Estimates, from a fitted model

# ML-estimated heat of formation [eV atom⁻¹]
As3 O9 Yb1: -1.96
B16 Hf6 Ni7: -0.75
Na2CuO2: -1.35
Ba6 Cl34 Ni11: -1.69
Al5 B6 Hf1: -0.33
C2 Ca1 Mg1 Pt6: -0.41
Ir2 V1: -0.40
LiIn2O2: -1.60
Al4 Ni5 Si1: -0.63
Cu3 V2: 0.07
Hf1 I1: -0.81
AlV3O9: -2.52
Nd5 Te3: -1.30
Cr1 Mo1 Na4 O9 Rb2: -2.05
Si1 Yb2: -0.59
CaTa2Zn9As10: -0.42